Estimated by a model fitted to DFT

- I4/mmm WSi2(001) on P-3m1 Ni2In3(10-10): surrogate r2SCAN+rVV10 work of separation 2.8 J/m²
- P63/mcm Y5Ge3(10-10) on F-43m NbRuSb(110): surrogate r2SCAN+rVV10 (remark: this method failed a lab check: work of separation) work of separation 2.8 J/m²
- IrGe4 (0001)/Lu (0001) interface: surrogate r2SCAN+rVV10 work of separation 3.8 J/m²
- Ti5Te4 (110)/NaHoS2 (10-14) interface: surrogate r2SCAN+rVV10 (remark: this method failed a lab check: work of separation) work of separation 0.5 J/m²
- SrSn (010)/YSi (001) interface: surrogate r2SCAN+rVV10 work of separation 1.2 J/m²
- Hf2Ge (112)/trigonal SiO2 (10-10) interface: surrogate r2SCAN+rVV10 (remark: this method failed a lab check: work of separation) work of separation 3.4 J/m²
- ZrB2 (10-11)/Tc (10-10) interface: surrogate r2SCAN+rVV10 work of separation 4.4 J/m²
- YAg (110)/ScS (100) interface: surrogate r2SCAN+rVV10 work of separation 1.2 J/m²
- Cmcm ScGe2(021) on P4/nmm SnO(001): surrogate r2SCAN+rVV10 (remark: this method failed a lab check: work of separation) work of separation 0.7 J/m²
- P63/mmc Ti(10-10) on P63/mmc MoTe2(0001): surrogate r2SCAN+rVV10 (remark: this method failed a lab check: work of separation) work of separation 1.6 J/m²
- Cu3Au (110)/TbHg (111) interface: surrogate r2SCAN+rVV10 work of separation 2.7 J/m²
- Fe (111)/CaGeN2 (110) interface: surrogate r2SCAN+rVV10 (remark: this method failed a lab check: work of separation) work of separation 2.5 J/m²
- Fd-3m LaRu2(100) on Fm-3m Al(100): surrogate r2SCAN+rVV10 work of separation 3.7 J/m²
- In (110)/Si (100) interface: surrogate r2SCAN+rVV10 (remark: this method failed a lab check: work of separation) work of separation 1.4 J/m²
- ErMg (100)/NiSi2 (110) interface: surrogate r2SCAN+rVV10 work of separation 3.2 J/m²
- YMg (100)/WS2 (0001) interface: surrogate r2SCAN+rVV10 (remark: this method failed a lab check: work of separation) work of separation 1.5 J/m²
- NbAs2 (001)/SnO2 (110) interface: surrogate r2SCAN+rVV10 (remark: this method failed a lab check: work of separation) work of separation 2.1 J/m²
- Ag2F (01-11)/Ni5Ge3 (110) interface: surrogate r2SCAN+rVV10 work of separation 1.7 J/m²
- SrS (100)/AgAlO2 (10-10) interface: surrogate r2SCAN+rVV10 work of separation 0.6 J/m²
- Ti (10-11)/AlInN2 (110) [wurtzite (10-10)] interface: surrogate r2SCAN+rVV10 (remark: this method failed a lab check: work of separation) work of separation 3.4 J/m²
- cubic La (111)/Bi2Te2Se (0001) interface: surrogate r2SCAN+rVV10 (remark: this method failed a lab check: work of separation) work of separation 1.7 J/m²
- NbB (111)/YSb (100) interface: surrogate r2SCAN+rVV10 work of separation 2.1 J/m²
- MgAg (110)/ZrN (100) interface: surrogate r2SCAN+rVV10 work of separation 1.6 J/m²
- RbO (011)/SrMg2Bi2 (0001) interface: surrogate r2SCAN+rVV10 work of separation 0.5 J/m²
- I4/mmm TiH2(101) on P63/mmc Er(10-11): surrogate r2SCAN+rVV10 work of separation 2.3 J/m²
- AgAlSe2 (101)/AgCoO2 (10-10) interface: surrogate r2SCAN+rVV10 work of separation 1.2 J/m²
- Pm-3m UO3(100) on I4/mmm Ba3In2O6(001): surrogate r2SCAN+rVV10 work of separation 1.4 J/m²
- Pt2Ge (10-11)/LaPb3 (100) interface: surrogate r2SCAN+rVV10 work of separation 2.5 J/m²
- Ag (100)/KHoS2 (10-14) interface: surrogate r2SCAN+rVV10 (remark: this method failed a lab check: work of separation) work of separation 0.9 J/m²
- Gd2BiO2 (103)/Ta5B6 (010) interface: surrogate r2SCAN+rVV10 work of separation 2 J/m²
- hexagonal C (0001)/cubic CdS (110) interface: surrogate r2SCAN+rVV10 (remark: this method failed a lab check: work of separation) work of separation 0.3 J/m²
- Pb2OClF (010)/Ba2MgWO6 (100) interface: surrogate r2SCAN+rVV10 work of separation 0.5 J/m²